non-crystalline Y0.65Si0.23Ti0.12Ox / ML-DFT-r2SCAN (remark: a learned potential made the glass) / static dielectric constant 15.8
amorphous Ge32Se35Te33 / ML-DFT-r2SCAN (remark: a learned potential made the glass) / static dielectric constant 15.1
amorphous Ge43Ta52Se5 / ML-DFT-r2SCAN (remark: a learned potential made the glass) / static dielectric constant 18.7
non-crystalline Al-Zr-O-N (cation ratio Al:Zr = 52:48, N/(N+O) = 0.47) / ML-DFT-r2SCAN (remark: a learned potential made the glass) / static dielectric constant 18.7
non-crystalline Al–Si–C–H (13 at.% Al, 17 at.% Si, 32 at.% C and 38 at.% H, ρ = 2.686 g/cm³) / ML-DFT-r2SCAN (remark: a learned potential made the glass) / static dielectric constant 9.2
non-crystalline Zr0.45Hf0.36Al0.19Ox / ML-DFT-r2SCAN (remark: a learned potential made the glass) / static dielectric constant 19.4
non-crystalline Lu0.53Zr0.47Ox / ML-DFT-r2SCAN (remark: a learned potential made the glass) / static dielectric constant 19.1
amorphous Hf64Si32Nb4 oxide / ML-DFT-r2SCAN (remark: a learned potential made the glass) / static dielectric constant 12.6
amorphous Sr88Al7Zr5 oxide / ML-DFT-r2SCAN (remark: a learned potential made the glass) / static dielectric constant 13.9
non-crystalline Bi-Ca-O-N (cation ratio Bi:Ca = 79:21, N/(N+O) = 0.95) / ML-DFT-r2SCAN (remark: a learned potential made the glass) / static dielectric constant 23.6
amorphous Hf54Si27Co19 oxide / ML-DFT-r2SCAN (remark: a learned potential made the glass) / static dielectric constant 12.8
non-crystalline Si0.57Ga0.27Sn0.12La0.04Ox / ML-DFT-r2SCAN (remark: a learned potential made the glass) / static dielectric constant 6.87
non-crystalline Ta0.61Lu0.39Ox / ML-DFT-r2SCAN (remark: a learned potential made the glass) / static dielectric constant 16.8
non-crystalline La0.66Si0.34Ox / ML-DFT-r2SCAN (remark: a learned potential made the glass) / static dielectric constant 18.0
amorphous Ti63Ba37 oxide / ML-DFT-r2SCAN (remark: a learned potential made the glass) / static dielectric constant 18.3
amorphous Se75Ge18In7 oxide / ML-DFT-r2SCAN (remark: a learned potential made the glass) / static dielectric constant 8.9